- Ba3Ni5 (Cmmm, no. 65): ML-r2SCAN daylight transmittance of a 10 nm film 29.9 %
- MgCoIrGa (F-43m): ML-r2SCAN daylight transmittance of a 10 nm film 25.5 %
- GeMnNi4 (P21/m, no. 11): ML-r2SCAN daylight transmittance of a 10 nm film 22.7 %
- Ba2Ir3P2 (C2/m, no. 12): ML-r2SCAN daylight transmittance of a 10 nm film 33.6 %
- BaSi4Zn4 (P42/n, no. 86): ML-r2SCAN daylight transmittance of a 10 nm film 15.3 %
- AlNiSi2Zr (P63/mmc, no. 194): ML-r2SCAN daylight transmittance of a 10 nm film 23.7 %
- Co5TaV2 (I4/mmm, no. 139): ML-r2SCAN daylight transmittance of a 10 nm film 15.1 %
- BaHfN4Y2 (P2/m, no. 10): ML-r2SCAN daylight transmittance of a 10 nm film 58.5 %
- Ga2Si3V3 (Cmmm, no. 65): ML-r2SCAN daylight transmittance of a 10 nm film 22.2 %
- Ni14PdRh16 (P3, no. 143): ML-r2SCAN daylight transmittance of a 10 nm film 14.7 %
- SbSe4Ta (C2/m, no. 12): ML-r2SCAN+rVV10 daylight transmittance of a 10 nm film 46.7 %
- MnSb2Zr5 (I4/mcm, no. 140): ML-r2SCAN daylight transmittance of a 10 nm film 29.3 %
- Ga2LaSc (P4/mmm, no. 123): ML-r2SCAN daylight transmittance of a 10 nm film 18.0 %
- BNb2Ta2Ti3 (P1, no. 1): ML-r2SCAN daylight transmittance of a 10 nm film 20.4 %
- Au2Sb (Cmcm): ML-r2SCAN daylight transmittance of a 10 nm film 19.6 %
- RhSe16W7 (Amm2, no. 38): ML-r2SCAN+rVV10 daylight transmittance of a 10 nm film 43.1 %
- HfZr3B3N (R3m): ML-r2SCAN daylight transmittance of a 10 nm film 26.5 %
- Pt7Te (Fm-3m, no. 225): ML-r2SCAN daylight transmittance of a 10 nm film 18.6 %
- PoSe2V4Zn (P-6m2, no. 187): ML-r2SCAN daylight transmittance of a 10 nm film 29.6 %
- Hf9Pt7S3Se4Te (P21/m, no. 11): ML-r2SCAN daylight transmittance of a 10 nm film 38.3 %
- Ga2Ge3Rh3 (Cmcm, no. 63): ML-r2SCAN daylight transmittance of a 10 nm film 25.5 %
- Ca17Ir3Pt8Rh3Zn9 (R-3m, no. 166): ML-r2SCAN daylight transmittance of a 10 nm film 31.4 %
- AgGaPd4 (Cmmm, no. 65): ML-r2SCAN daylight transmittance of a 10 nm film 28.9 %
- GaNTi3 (Pm-3m, no. 221): ML-r2SCAN daylight transmittance of a 10 nm film 20.0 %
- La3Mg2Zn9 (I4mm): ML-r2SCAN daylight transmittance of a 10 nm film 21.0 %
- AlFZn (P63/mmc, no. 194): ML-r2SCAN daylight transmittance of a 10 nm film 19.0 %
- CoCuFe4Ni6 (R-3, no. 148): ML-r2SCAN daylight transmittance of a 10 nm film 18.5 %
- Mg6Ni2Rh (Immm): ML-r2SCAN daylight transmittance of a 10 nm film 26.6 %
- BaCa3Ge3Pt3Y2 (Pmmm, no. 47): ML-r2SCAN daylight transmittance of a 10 nm film 31.9 %
- Al2LaP4Ti (R-3m, no. 166): ML-r2SCAN daylight transmittance of a 10 nm film 33.4 %
- Mg2RuGa2 (C2/m): ML-r2SCAN daylight transmittance of a 10 nm film 25.3 %
- Ca3Ir2Ni (P4/mmm, no. 123): ML-r2SCAN daylight transmittance of a 10 nm film 39.1 %